Machine-learning estimates, not calculations

Task: estimate the estimated r²SCAN+rVV10 result for a LaOCl(001)/InGaO3(11-20) junction.
Answer: work of separation 0.7 J/m²

Q: What does estimated r²SCAN+rVV10 give for a Pt2Si(101)/Ni3Ge(110) junction?
A: The work of separation is 4.1 J/m².

Task: estimate the estimated r²SCAN+rVV10 result for Fm-3m KH(110) on Cmcm Sr3Sn2O7(100).
Answer: work of separation 0.7 J/m²

Q: What does estimated r²SCAN+rVV10 give for an AlGaAs2(100) [zincblende (110)]/Sr2SnS4(010) junction?
A: The work of separation is 0.9 J/m².

Q: What does estimated r²SCAN+rVV10 give for an AgInTe2(001)/Ge(100) junction?
A: The work of separation is 1.1 J/m².

Task: estimate the estimated r²SCAN+rVV10 result for a BaZnO2(01-12)/Ba2SnO4(001) junction.
Answer: work of separation 0.7 J/m²

Task: estimate the estimated r²SCAN+rVV10 result for a Cu3TaS4(110)/cubic ZnS(110) junction.
Answer: work of separation 0.8 J/m²

Task: estimate the estimated r²SCAN+rVV10 result for Ni(111) on CoSi(110) (FeSi structure) (remark: this method has passed no lab check, and failed one on pairs that react).
Answer: work of separation 3.9 J/m²

Task: estimate the estimated r²SCAN+rVV10 result for Pnma FeB(210) on P-43m Cu3TaSe4(100) (remark: this method failed a lab check: work of separation).
Answer: work of separation 1 J/m²

Task: estimate the estimated r²SCAN+rVV10 result for Fm-3m Au(111) on P-3m1 AgScSe2(10-12) (remark: this method failed a lab check: work of separation).
Answer: work of separation 1.1 J/m²

Task: estimate the estimated r²SCAN+rVV10 result for a Pt(111)/LiC(101) junction (remark: this method failed a lab check: work of separation).
Answer: work of separation 1.8 J/m²

Task: estimate the estimated r²SCAN+rVV10 result for I4/m Nb5Se4(110) on R-3m Ba2NF(10-14) (remark: this method failed a lab check: work of separation).
Answer: work of separation 1.1 J/m²